Values estimated by a neural network for known or invented materials (not first-principles results).

ML-DFT (r2SCAN) run on SO3 (P21/c), temperature: 300 finished: κL (avg., isotopically pure, 300 K, r2SCAN-BTE) = 1.87 W/m·K
ML-DFT (r2SCAN) run on Na2CaGeO4 (I-42m) finished: κL (avg., isotopically pure, 300 K, r2SCAN-BTE) = 4.8 W/m·K
ML-r2SCAN+rVV10 run on ZnInAlS2Se2 (P1), T = 300 K finished: isotopically pure lattice thermal conductivity = 7.6 W/m·K
ML-r2SCAN+rVV10 run on BiSBr (P4/nmm) finished: κL (avg., isotopically pure, 300 K, r2SCAN-BTE) = 1.80 W/m·K